compound, symmetry, case, method, heat of solution from its element [eV]
Bi (bismuth), R-3m, calcium dissolved at low concentration, ML-r²SCAN+rVV10, -0.98
omega-hafnium, -, ruthenium dissolved at low concentration, ML-r²SCAN, 0.36
Pd (palladium), -, gold dissolved at low concentration, ML-r²SCAN, -0.13
face-centered tetragonal indium, -, silicon dissolved at low concentration, ML-r²SCAN, 1.24
Ag, Fm-3m, dilute Ru solute, ML-r²SCAN, 2.03
bcc chromium, -, bismuth dissolved at low concentration, ML-r²SCAN, 2.97